Approximate values from a learned model for possibly hypothetical materials (not simulated directly):

Calculations on Ag2CaI4 (P-42m, #111) with ML-r2SCAN and r2SCAN+rVV10 yield a static dielectric constant of 5.69.
Calculations on Cu3Cd2Ga (Pm-3m, #221) with ML-r²SCAN yield a compression modulus of 109 GPa.